crystal & symmetry & method & result \\
\hline
In2 Mo1 Sn1 Sr1 & Imm2 & ML-r2SCAN & reflectance (650 nm) 46 % \\
H6 Li2 Sn1 & Fm-3m & ML-r²SCAN + spin-orbit coupling & valence spin splitting coefficient α 0.000 eV Å \\
ScCr6IrTe12 & P-31m & ML-r2SCAN & formation energy with spin-orbit coupling -0.5 eV/atom \\
LaMnNbO6 & P312 & ML-r²SCAN+U & transverse sound speed 3.3 km/s \\
Ga2 Mg4 S5 Te2 & P4/mbm & ML-r²SCAN+rVV10 shifted to the HSE06 gap & predicted onset above band gap 0.33 eV \\
Bi1 O13 Si1 Sm1 W3(001) slab & Pnma & ML-r²SCAN+U & filled surface states above valence top 0.19 eV \\
In0.125Al0.6875Ga0.1875N/AlxGa1−xN (x = 0.3125) on GaN(0001) & - & ML-HSE06 + spin-orbit coupling & predicted second layer's gap 3.8 eV \\
As3 C1 Te3 Y8 & Cmmm & ML-r²SCAN+rVV10 & cohesive energy 5.4 eV/atom \\